Machine-learning estimates, not calculations

surrogate r2SCAN predicts that the B interstitial with charge -1 in GeO2 (α-quartz) has a migration barrier of 2.12 eV.
ML-estimated r2SCAN predicts that N atom at an interstitial site in charge state +1 in YOF (rhombohedral) has an activation energy for migration of 1.38 eV.
ML-predicted r2SCAN predicts that the O_Si–V_Si complex in NiSi [Pnma] (orthorhombic) has a kinetic barrier to long-range diffusion of 1.83 eV.
ML-predicted r2SCAN predicts that the Mn interstitial in the +1 charge state in SiC [P63mc] (4H) has a migration barrier of 3.32 eV.
surrogate r2SCAN predicts that I_N with a neighbouring V_N in TiN [Fm-3m] (rock-salt) has an activation energy for migration of 3.8 eV.
estimated r2SCAN predicts that Zn_Pt with a neighbouring V_Pt in fcc Pt has a migration barrier of 1.32 eV.
surrogate HSE06 gives the interstitial As atom in charge state +1 in orthorhombic YF3 a diffusion barrier of 1.02 eV.
ML-predicted r2SCAN predicts that calcium hopping via vacancies in GaSb [F-43m] (zinc-blende, on Ga's site, paired with a vacancy of Ga, charge -4) has a diffusion barrier of 2.11 eV.
ML-HSE06 gives Ti substituting Si and migrating via a Si vacancy [-1] in Si [Fd-3m] (diamond-cubic) a migration barrier of 1.93 eV.
surrogate r2SCAN gives Cr_C + V_C complex in TiC (rock-salt) a hopping barrier for long-range diffusion of 4.59 eV.
ML-HSE06 gives the interstitial S atom with charge +2 in GaN (wurtzite) a migration enthalpy of 1.4 eV.
surrogate r2SCAN predicts that the -1 state of Mn substituting Ti and migrating via a Ti vacancy in rutile TiO2 has a migration barrier of 2 eV.
ML-estimated r²SCAN predicts that migration of the vanadium interstitial in cuprite red copper oxide (q=+1) has a migration barrier of 0.74 eV.
estimated HSE06 predicts that the +3 state of P on O moving with a neighbouring V_O in SiO2 [P3221] (α-quartz) has a migration barrier of 3.51 eV.
estimated r2SCAN predicts that In on Hf moving with a neighbouring V_Hf carrying total charge -5 in monoclinic HfO2 has a kinetic barrier to long-range diffusion of 2.34 eV.
ML-predicted HSE06 predicts that interstitial Ru atoms carrying total charge +1 in zinc-blende BAs has an energy barrier for diffusion (excluding formation) of 1.95 eV.
estimated HSE06 predicts that Zr-site In with an adjacent Zr vacancy [-5] in ZrO2 (tetragonal) has a migration barrier of 2.77 eV.
ML-estimated HSE06 predicts that Fe_i, q = +1 in bulk 2H-WSe2 has a migration barrier of 0.95 eV.
estimated r2SCAN predicts that N_i [-3] in β-Ga2O3 has a diffusion barrier of 1.52 eV.
ML-HSE06 predicts that Si on Al moving with a neighbouring V_Al in the -2 charge state in AlAs [F-43m] (zinc-blende) has a migration barrier of 2.47 eV.
ML-predicted HSE06 gives W on interstitial sites in charge state +2 in C [Fd-3m] (diamond-cubic) a hopping barrier for long-range diffusion of 3.8 eV.
ML-r2SCAN predicts that the interstitial O atom [0] in zinc-blende GaAs has a migration barrier of 1.91 eV.
ML-estimated r2SCAN gives S interstitial, q = -2 in Y3Al5O12 (garnet) a rate-limiting migration barrier of 1.18 eV.
ML-estimated HSE06 predicts that S_Te + V_Te complex [0] in CdTe (zinc-blende) has a hopping barrier for long-range diffusion of 1.66 eV.
surrogate HSE06 gives Ge_i^+2 in ZrSiO4 [I41/amd] (zircon-type) a migration barrier of 0.5 eV.
surrogate r2SCAN gives the 0 state of C on interstitial sites in Si2N2O [Cmc21] (orthorhombic) an activation energy for migration of 2.09 eV.
ML-HSE06 predicts that interstitial B, q = -1 in bixbyite In2O3 has an activation energy for migration of 2.11 eV.
ML-estimated HSE06 gives the Se_O–V_O complex, q = -2 in hafnon, HfSiO4 a kinetic barrier to long-range diffusion of 4.58 eV.
ML-estimated r2SCAN predicts that Al(i) with charge +1 in InGaAs2 (ordered zinc-blende) has an energy barrier for diffusion (excluding formation) of 0.95 eV.
ML-HSE06 predicts that the Ti interstitial, q = +1 in MgO [Fm-3m] (rock-salt) has a diffusion barrier of 1.32 eV.
ML-estimated HSE06 gives Ni_Zn–V_Zn pair in charge state -3 in zinc-blende ZnS a hopping barrier for long-range diffusion of 1.26 eV.
ML-r2SCAN gives Ge atom at an interstitial site [+2] in BeO [P63mc] (wurtzite) an energy barrier for diffusion (excluding formation) of 1.4 eV.